Estimated by a model fitted to DFT

1. PdCu₃(110) (Pm3̄m) on a CoSi(110) (P2₁3) substrate: estimated r2SCAN+rVV10 work of interfacial separation 3.56 J/m2
2. P63/mmc MoTe2(0001) on P63/mmc BaAgSb(0001): estimated r2SCAN+rVV10 work of interfacial separation 0.47 J/m2
3. Pnnm Pd2B(101) on Pm-3m TmTl(110): estimated r2SCAN+rVV10 work of interfacial separation 2.99 J/m2
4. Pm-3m Fe4N(110) on Pnma LaFeO3(100): estimated r2SCAN+rVV10 (remark: this method failed a lab check: work of separation) work of interfacial separation 2.16 J/m2
5. CuPd(110) on LiTaO3(10−10) (lithium niobate structure): estimated r2SCAN+rVV10 (remark: this method failed a lab check: a work of adhesion's change between two substrates) work of separation (WoS) 1.03 J/m2
6. La(111) coating on tetragonal zirconia-structured ZrO₂(101): estimated r2SCAN+rVV10 (remark: this method failed a lab check: a work of adhesion's change between two substrates) work of separation (WoS) 1.47 J/m2
7. Sr(111) coating on HfN(001): estimated r2SCAN+rVV10 (remark: this method has passed no lab check, and failed one on pairs that react) work of separation (WoS) 1.05 J/m2
8. Dy(101̄0) (P6₃/mmc) on a Hf₂Ge(112) (I4/mcm) substrate: estimated r2SCAN+rVV10 work of interfacial separation 2.78 J/m2
9. Cu(110) (Fm3̄m) on a PtS(101) (P4₂/mmc) substrate: estimated r2SCAN+rVV10 (remark: this method failed a lab check: work of separation) work of interfacial separation 2.11 J/m2
10. NdOCl(001) (P4/nmm) on a MgAl₂O₄(100) (Fd3̄m) substrate: estimated r2SCAN+rVV10 work of interfacial separation 1.51 J/m2
11. P-3m1 Sm2O2S(0001) on I41/amd HfSiO4(101): estimated r2SCAN+rVV10 work of interfacial separation 1.73 J/m2
12. NdS₂(010) (P2₁/c) on a Cu₂CdSnS₄(001) (I4̄2m) substrate: estimated r2SCAN+rVV10 work of interfacial separation 0.81 J/m2
13. Pnma SrRuO3(100) on P-421c Pd4Se(100): estimated r2SCAN+rVV10 work of interfacial separation 2.13 J/m2
14. SrCuAs(101̄0) (P6₃/mmc) on a MgO(100) (Fm3̄m) substrate: estimated r2SCAN+rVV10 work of interfacial separation 0.66 J/m2
15. VB₂(101̄2) (P6/mmm) on a HfS₃(001) (P2₁/m) substrate: estimated r2SCAN+rVV10 (remark: this method failed a lab check: work of separation) work of interfacial separation 1.86 J/m2
16. Ccce AuSn4(001) on Fm-3m Co2MnSi(111): estimated r2SCAN+rVV10 work of interfacial separation 3.14 J/m2
17. Pm-3m ScPd3(111) on Fm-3m CdF2(110): estimated r2SCAN+rVV10 (remark: this method failed a lab check: work of separation) work of interfacial separation 1.67 J/m2
18. PdSb₂(100) (Pa3̄) on an AuBr(001) (P4₂/ncm) substrate: estimated r2SCAN+rVV10 (remark: this method failed a lab check: work of separation) work of interfacial separation 0.31 J/m2
19. WN(0001) (P6̄m2) on a MoB₂(101̄1) (R3̄m) substrate: estimated r2SCAN+rVV10 work of interfacial separation 5.83 J/m2
20. Cr(100) (Im3̄m) on an InPO₄(011) (Cmcm) substrate: estimated r2SCAN+rVV10 (remark: this method failed a lab check: work of separation) work of interfacial separation 1.99 J/m2
21. Au(110) (Fm3̄m) on a Fe₃Al₂Si₄(010) (Cmcm) substrate: estimated r2SCAN+rVV10 work of interfacial separation 3.01 J/m2
22. Pd₄S(100) (P4̄2₁c) on a Ga₂O₃(0001) (R3̄c) substrate: estimated r2SCAN+rVV10 (remark: this method failed a lab check: work of separation) work of interfacial separation 1.54 J/m2